Estimated by a model fitted to DFT

At the ML-predicted r²SCAN+rVV10 level, LuS(100) on a SrPd5(0001) substrate shows a work of separation of 3.09 J/m².

According to ML-predicted r²SCAN+rVV10, Ag3Sn(001) on a Ti(0001) substrate has a work of separation of 2.95 J/m².

At the ML-predicted r²SCAN+rVV10 level, TaN(11-20) (P-62m) on a SrBi2O4(100) substrate (remark: this method failed a lab check: work of separation) shows a work of separation of 0.48 J/m².

At the ML-predicted r²SCAN+rVV10 level, the Mg(0001)/W2C(101) interface (remark: this method has passed no lab check, and failed one on pairs that react) shows a work of separation of 2.66 J/m².

According to ML-predicted r²SCAN+rVV10, TaB2(10-11) on a Sr2NI(10-14) substrate (remark: this method failed a lab check: work of separation) has a work of separation of 0.86 J/m².

At the ML-predicted r²SCAN+rVV10 level, TmMg(110) on a V3Sn(100) substrate shows a work of separation of 2.78 J/m².

According to ML-predicted r²SCAN+rVV10, PrCd(110) on a ThNiSn(100) substrate (remark: this method failed a lab check: work of separation) has a work of separation of 1.95 J/m².

At the ML-predicted r²SCAN+rVV10 level, TbAs(100) on a PbSe(100) substrate (remark: this method failed a lab check: work of separation) shows a work of separation of 0.53 J/m².

According to ML-predicted r²SCAN+rVV10, PbI2(0001) on a Ge(111) substrate has a work of separation of 0.32 J/m².

According to ML-predicted r²SCAN+rVV10, NiSb(10-10) on a ScRh3(100) substrate has a work of separation of 2.79 J/m².

According to ML-predicted r²SCAN+rVV10, TiNb3O6(10-11) on an AlNbO4(110) substrate has a work of separation of 2.66 J/m².

At the ML-predicted r²SCAN+rVV10 level, Pm-3m ScRh3(110) on P6/mmm ScB2(10-11) shows a work of separation of 4.13 J/m².

According to ML-predicted r²SCAN+rVV10, Ta4AlC3(0001) on a NdTe(100) substrate has a work of separation of 2 J/m².

At the ML-predicted r²SCAN+rVV10 level, P63/mcm Zr5Si3(0001) on P63/mmc Ta4AlC3(0001) shows a work of separation of 4.31 J/m².

At the ML-predicted r²SCAN+rVV10 level, P-31m Ta2N(10-10) on Pm-3m Sr3SnO(110) shows a work of separation of 1.64 J/m².

According to ML-predicted r²SCAN+rVV10, Mo(100) on a Ti8C5(01-12) substrate has a work of separation of 5.58 J/m².